Properties predicted by machine learning.

ML-r2SCAN+rVV10 gives the MgB2S6 bilayer (remark: this method failed a lab check) a reversible work of separation per unit interface area of 0.250 J/m2.
ML-r2SCAN+rVV10 gives the Sr3Fe2O5Br2 bilayer (remark: this method failed a lab check) a reversible work of separation per unit interface area of 0.317 J/m2.
ML-r2SCAN+rVV10 gives the HfNBr bilayer (remark: this method failed a lab check) a reversible work of separation per unit interface area of 0.254 J/m2.
ML-r2SCAN+rVV10 predicts that the HgCoAsBr bilayer (remark: this method failed a lab check) has a reversible work of separation per unit interface area of 0.330 J/m2.
ML-r2SCAN+rVV10 predicts that the V2NiSe4 bilayer (remark: this method failed a lab check) has a reversible work of separation per unit interface area of 0.375 J/m2.
ML-r2SCAN+rVV10 predicts that the Bi2SeS2 bilayer (remark: this method failed a lab check) has a reversible work of separation per unit interface area of 0.273 J/m2.
ML-r2SCAN+rVV10 gives the TiTe5 bilayer (remark: this method failed a lab check) a reversible work of separation per unit interface area of 0.291 J/m2.
ML-r2SCAN+rVV10 predicts that the TaSnTe3 bilayer (remark: this method failed a lab check) has a reversible work of separation per unit interface area of 0.333 J/m2.
ML-r2SCAN+rVV10 gives the SnSb2Te4 bilayer (remark: this method failed a lab check) a reversible work of separation per unit interface area of 0.326 J/m2.
ML-r2SCAN+rVV10 gives the VPS4 bilayer (remark: this method failed a lab check) a reversible work of separation per unit interface area of 0.246 J/m2.
ML-r2SCAN+rVV10 predicts that bilayer TlSiTe3 (remark: this method failed a lab check) has a reversible work of separation per unit interface area of 0.307 J/m2.
ML-r2SCAN+rVV10 predicts that the Ta3Br8 bilayer (remark: this method failed a lab check) has a reversible work of separation per unit interface area of 0.238 J/m2.
ML-r2SCAN+rVV10 gives bilayer Ta2CS2 (remark: this method failed a lab check) a reversible work of separation per unit interface area of 0.385 J/m2.
ML-r2SCAN+rVV10 predicts that the Hf5P2Se4 bilayer (remark: this method failed a lab check) has a reversible work of separation per unit interface area of 0.386 J/m2.
ML-r2SCAN+rVV10 predicts that the CrSe3 bilayer (remark: this method failed a lab check) has a reversible work of separation per unit interface area of 0.367 J/m2.
ML-r2SCAN+rVV10 gives bilayer Sb2SeS2 (remark: this method failed a lab check) a reversible work of separation per unit interface area of 0.287 J/m2.
ML-r2SCAN+rVV10 predicts that the TaCoTe2 bilayer (remark: this method failed a lab check) has a reversible work of separation per unit interface area of 0.372 J/m2.
ML-r2SCAN+rVV10 gives the ZnAl2S4 bilayer (remark: this method failed a lab check) a reversible work of separation per unit interface area of 0.449 J/m2.
ML-r2SCAN+rVV10 predicts that the PdZrSe4 bilayer (remark: this method failed a lab check) has a reversible work of separation per unit interface area of 0.343 J/m2.
ML-r2SCAN+rVV10 predicts that bilayer MgCl2 (space group 164) (remark: this method failed a lab check) has a reversible work of separation per unit interface area of 0.168 J/m2.
ML-r2SCAN+rVV10 predicts that the SiSSe bilayer (remark: this method failed a lab check) has a reversible work of separation per unit interface area of 0.231 J/m2.
ML-r2SCAN+rVV10 predicts that bilayer Na2Th(SeH)6 (remark: this method failed a lab check) has a reversible work of separation per unit interface area of 0.296 J/m2.
ML-r2SCAN+rVV10 gives the Pt2GaTe3 bilayer (remark: this method failed a lab check) a reversible work of separation per unit interface area of 0.543 J/m2.
ML-r2SCAN+rVV10 gives bilayer SeSb2S6 (remark: this method failed a lab check) a reversible work of separation per unit interface area of 0.286 J/m2.